Approximate values from a learned model for materials that may not exist:

With ML-HSE06, we obtain for Ge2 Mg1 O5 (P-1) a high-frequency dielectric constant of 3.38.